Estimated by a model fitted to DFT

formula; functional; remark; ideal work of separation [J/m^2]
film of NdZn(111) [Pm-3m] on LaSn3(111) [Pm-3m]; ML-predicted r²SCAN+rVV10; -; 1.89
film of TbMg(111) [Pm-3m] on FePt(001) [P4/mmm]; ML-predicted r²SCAN+rVV10; -; 3.63
film of LaCu2(0001) [P6/mmm] on CoSi2(111) [Fm-3m]; ML-predicted r²SCAN+rVV10; -; 2.98
CoAl(110)/bixbyite-type Sc2O3(110); ML-predicted r²SCAN+rVV10; this method failed a lab check: a work of adhesion's change between two substrates; 1.16
NiAl(110)/TaN-terminated ε-Fe2N-type Ta2N(10−11); ML-predicted r²SCAN+rVV10; this method has passed no lab check, and failed one on pairs that react; 2.63
film of Mo(110) [Im-3m] on AlAs(110) [F-43m]; ML-predicted r²SCAN+rVV10; this method failed a lab check: work of separation; 2.68
film of TaO2(101) [P42/mnm] on Pd2Si(11-21) [P-62m]; ML-predicted r²SCAN+rVV10; -; 2.34
P63/mmc La(0001) on P63/mmc ZrNi3(10-11); ML-predicted r²SCAN+rVV10; -; 3.67
film of CaAg(010) [Cmcm] on V3Sn(100) [Pm-3n]; ML-predicted r²SCAN+rVV10; -; 1.96
film of NbB(010) [Cmcm] on MoSi2(001) [I4/mmm]; ML-predicted r²SCAN+rVV10; -; 5.12
Pm-3n V3Sb(100) on P63/m Nb3Se4(11-20); ML-predicted r²SCAN+rVV10; -; 1.79
film of Ba3As2O8(01-12) [R-3m] on GdGaO3(001) [Pnma]; ML-predicted r²SCAN+rVV10; -; 1.62